At the ML-RPBE level, Cu3Pd2Mn (013) (space group Fddd) shows a DFT (RPBE) adsorption energy for N* of 0.8 eV.

According to ML-r2SCAN+rVV10, OsTe3 (110) (space group Pnnm) has a workfunction of 4.8 eV.

According to ML-r2SCAN meta-GGA, the a-HfO2/Mo3Cd interface (remark: a learned potential made the glass) has a work of adhesion Wad for rigid separation of 1.2 J/m^2.

At the ML-r2SCAN+rVV10 on a learned potential's paths level, oxygen vacancy migration in Pb3O2 (space group P4/nmm) (path: the easiest) shows a migration barrier Em of 0.6 eV.

According to ML-r2SCAN+rVV10, glassy Sc0.36Zr0.32Ta0.18Mg0.14Ox (remark: a learned potential made the glass) has a Young modulus of 130 GPa.

According to ML-r2SCAN+rVV10, monolayer arsenene supported on Sn(101) has a work of adhesion W_adh for rigid separation of 0.4 J/m^2.

According to ML-r2SCAN+D3, glassy Ge–Si–Sb–Te–S (34 at.% Ge, 14 at.% Si, 6 at.% Sb, 32 at.% Te and 14 at.% S) (remark: a learned potential made the glass) has a predicted band gap excluding tail states of 1.2 eV.

At the ML-r2SCAN meta-GGA level, ZrScLuSrS6 (space group C2) shows a shear modulus of 28 GPa.

At the ML-r2SCAN meta-GGA level, Cs3TbAs2O8 (10-1) (space group P21/m) shows an E_surf of 0.4 J/m^2.

At the ML-r2SCAN with HSE06's shift level, glassy aluminum gallium boron oxide (Ga/(Al+Ga+B) = 0.15, B/(Al+Ga+B) = 0.1) (remark: a learned potential made the glass; this method failed a lab check) shows a predicted optical band gap Eg from the Tauc plot of 5.0 eV.

According to ML-r2SCAN meta-GGA, AcNiZn2 (space group Cmcm) has a B0 of 70 GPa.

According to ML-r2SCAN meta-GGA, CaRu2Ga2C (space group P4/mmm) has a shear modulus of 94 GPa.